Estimated by a model fitted to DFT

- 4H-SiC (space group P63mc), extra Ni atom between lattice sites and substitutional Pt on the Si site on neighbouring sites: ML-HSE06 binding energy (positive if they attract) (Pt_Si(0) + Ni_i(0) → Pt_Si–Ni_i(0)) 1.21 eV